Surrogate-model predictions

{"compound": "P21/m TiS3(10-1) on Pmmm KAuO2(011)", "method": "surrogate r²SCAN+rVV10", "ideal work of separation (W_sep) [J m⁻²]": 0.48}
{"compound": "cubic TaIr3(110)/antiperovskite Na3OCl(110) interface", "method": "surrogate r²SCAN+rVV10", "remark": "this method failed a lab check: work of separation", "ideal work of separation (W_sep) [J m⁻²]": 1.46}
{"compound": "R-3m LiPb(10-11) on C2/c NdB3O6(10-1)", "method": "surrogate r²SCAN+rVV10", "remark": "this method failed a lab check: work of separation", "ideal work of separation (W_sep) [J m⁻²]": 0.9}
{"compound": "cubic holmium monotelluride (100)/proustite silver thioarsenite (11-20) interface", "method": "surrogate r²SCAN+rVV10", "remark": "this method failed a lab check: work of separation", "ideal work of separation (W_sep) [J m⁻²]": 1.06}
{"compound": "AlB2-type ThNi2(10-10)/chalcopyrite silver aluminum telluride (103) interface", "method": "surrogate r²SCAN+rVV10", "remark": "this method failed a lab check: work of separation", "ideal work of separation (W_sep) [J m⁻²]": 2.54}
{"compound": "Fm-3m Ag(100) on P42/nmc HfO2(100)", "method": "surrogate r²SCAN+rVV10", "remark": "this method failed a lab check: work of separation", "ideal work of separation (W_sep) [J m⁻²]": 0.88}
{"compound": "cubic LuMg(110)/hexagonal thulium(0001) interface", "method": "surrogate r²SCAN+rVV10", "ideal work of separation (W_sep) [J m⁻²]": 2.31}
{"compound": "palladium(001) in contact with tantalum monoboride (111)", "method": "surrogate r²SCAN+rVV10", "remark": "this method has passed no lab check, and failed one on pairs that react", "separation work [J m⁻²]": 4.89}
{"compound": "tetragonal iron palladium (001)/trigonal silicon nitride (10-10) interface", "method": "surrogate r²SCAN+rVV10", "remark": "this method failed a lab check: work of separation", "ideal work of separation (W_sep) [J m⁻²]": 3.7}
{"compound": "Al3Sc(111) in contact with Ca-terminated calcium titanate (010)", "method": "surrogate r²SCAN+rVV10", "remark": "this method failed a lab check: a work of adhesion's change between two substrates", "separation work [J m⁻²]": 1.12}
{"compound": "monoclinic Ni3Sn4(20-1)/trigonal calcium iodide (0001) interface", "method": "surrogate r²SCAN+rVV10", "remark": "this method failed a lab check: work of separation", "ideal work of separation (W_sep) [J m⁻²]": 0.3}
{"compound": "rhombohedral Ti5Al2C3(0001)/hexagonal aluminum nitride (11-20) interface", "method": "surrogate r²SCAN+rVV10", "remark": "this method failed a lab check: work of separation", "ideal work of separation (W_sep) [J m⁻²]": 2.95}
{"compound": "fluorite-type nickel disilicide (111)/cubic barium sulfide (100) interface", "method": "surrogate r²SCAN+rVV10", "remark": "this method failed a lab check: work of separation", "ideal work of separation (W_sep) [J m⁻²]": 0.64}
{"compound": "α-W(110)/cubic boron nitride (111)A interface", "method": "surrogate r²SCAN+rVV10", "remark": "this method failed a lab check: work of separation", "ideal work of separation (W_sep) [J m⁻²]": 4.25}
{"compound": "β′-TaRu(110)/cubic iron(110) interface", "method": "surrogate r²SCAN+rVV10", "ideal work of separation (W_sep) [J m⁻²]": 4.84}
{"compound": "cubic germanium telluride (100)/orthorhombic distrontium germanide (001) interface", "method": "surrogate r²SCAN+rVV10", "ideal work of separation (W_sep) [J m⁻²]": 1.16}
{"compound": "R-3m KPrO2(0001) on Pnma BaCO3(001)", "method": "surrogate r²SCAN+rVV10", "ideal work of separation (W_sep) [J m⁻²]": 0.81}
{"compound": "tetragonal pentatungsten trisilicide (101)/monoclinic niobium pentoxide (100) interface", "method": "surrogate r²SCAN+rVV10", "remark": "this method failed a lab check: work of separation", "ideal work of separation (W_sep) [J m⁻²]": 2.11}
{"compound": "D03 LaMg3(100)/hexagonal Ru7B3(0001) interface", "method": "surrogate r²SCAN+rVV10", "ideal work of separation (W_sep) [J m⁻²]": 3.69}
{"compound": "tantalum nitride (10-10) (P-62m)/orthorhombic BaSiN2(010) interface", "method": "surrogate r²SCAN+rVV10", "remark": "this method failed a lab check: work of separation", "ideal work of separation (W_sep) [J m⁻²]": 1.03}
{"compound": "yttrium(0001) in contact with lanthanum oxychloride (001)", "method": "surrogate r²SCAN+rVV10", "remark": "this method failed a lab check: a work of adhesion's change between two substrates", "separation work [J m⁻²]": 0.76}
{"compound": "cubic cobalt disilicide (111)/hexagonal lithium phosphide (0001) interface", "method": "surrogate r²SCAN+rVV10", "remark": "this method failed a lab check: work of separation", "ideal work of separation (W_sep) [J m⁻²]": 0.92}
{"compound": "orthorhombic dicobalt silicide (100)/tetragonal dinickel boride (211) interface", "method": "surrogate r²SCAN+rVV10", "ideal work of separation (W_sep) [J m⁻²]": 5.18}
{"compound": "Im-3m Fe(110) on I4122 CdAs2(100)", "method": "surrogate r²SCAN+rVV10", "remark": "this method failed a lab check: work of separation", "ideal work of separation (W_sep) [J m⁻²]": 2.08}